# Predictions of a model fitted to DFT for real and hypothetical materials (not simulated directly)

A neutral vacancy on the O sublattice (VO) in AlRhO3 (C2/m) (O-rich) was studied in ML-r²SCAN+U, where its formation energy equals 3.9 eV.